| crystal | symmetry | system | theory | estimated surface band gap [eV] |
|---|---|---|---|---|
| Pb4NiS4 | P-43m | (111) surface | ML-r2SCAN | 0.46 |
| orthorhombic CuSrO2 | - | (111) face | ML-r2SCAN | 0.75 |
| CuBS2 | #122 | (001) face | ML-r2SCAN | 1.13 |
| Ni2AlZr2N5 | #1 | (20-1) face | ML-r2SCAN | 0.43 |